1. Sc2B2N (10-14) surface [R-3m]: ML-r2SCAN surface energy σ 1.9 J/m2
2. HfN (100) with a FeP2 (101) overlayer: ML-r²SCAN+rVV10 (remark: this method failed a lab check) work of separation 3.0 J/m2
3. Mg3TaO5 [P2/c]: ML-HSE06 optical permittivity ε_opt 3.8
4. Mo3Ga2N [P4132], (100) surface: ML-r2SCAN surface energy σ 1.8 J/m2
5. LaMgSc2Pd6Au6 [P4/mmm]: ML-r2SCAN heat of formation -0.7 eV per atom
6. non-crystalline silicon boron oxynitride (B/(Si+B) = 0.13, N/(N+O) = 0.25): ML-r²SCAN+rVV10 (remark: a learned potential made the glass) density 2.4 g cm⁻³
7. CaNiSn [P4/nmm]: ML-r²SCAN+rVV10 shear modulus 26 GPa
8. Ba2YSbO6 [Fm-3m], N on O's site, in the growth that favours it most: ML-r²SCAN with HSE06 band edges (remark: further charges may be stable) midgap formation energy 2.3 eV